compound	theory	remark	static dielectric constant ε0
non-crystalline (TeO₂)₀.₆₂₄(Al₂O₃)₀.₁₅₆(ZrO₂)₀.₁₁₆(WO₃)₀.₁₀₄	ML-r2SCAN meta-GGA	a learned potential made the glass	14.9
non-crystalline Ta₁₇Bi₁₃Se₇₀ (at.%)	ML-r2SCAN meta-GGA	a learned potential made the glass	18.9
amorphous Al44Si6S50	ML-r2SCAN meta-GGA	a learned potential made the glass	9.2
glassy Al17Si14.8Hf4.3O63.8	ML-r2SCAN meta-GGA	a learned potential made the glass	7.07
non-crystalline H₄₁C₂₇N₂₀B₁₂ (2.322 g/cc)	ML-r2SCAN meta-GGA	a learned potential made the glass	6.16
amorphous Si97Ge3 oxide	ML-r2SCAN meta-GGA	a learned potential made the glass	3.77
non-crystalline Hf₀.₆₁La₀.₂₃Zr₀.₁₆O₀.₉₂₃N₀.₆₄₁	ML-r2SCAN meta-GGA	a learned potential made the glass	25.0
non-crystalline Zr₂₈B₃₈N₂₃O₁₁ (at.%, 2.638 g/cc)	ML-r2SCAN meta-GGA	a learned potential made the glass	17.4
amorphous Hf54Al24Zr22 oxide	ML-r2SCAN meta-GGA	a learned potential made the glass	18.0
non-crystalline (TeO₂)₀.₈₃₇(P₂O₅)₀.₁₆₃	ML-r2SCAN meta-GGA	a learned potential made the glass	18.8
non-crystalline (SiO₂)₀.₈₁₇(In₂O₃)₀.₁₃(Ga₂O₃)₀.₀₅₃	ML-r2SCAN meta-GGA	a learned potential made the glass	6.21
non-crystalline Ga₁₂Ge₁₈Te₇₀ (at.%)	ML-r2SCAN meta-GGA	a learned potential made the glass	24.8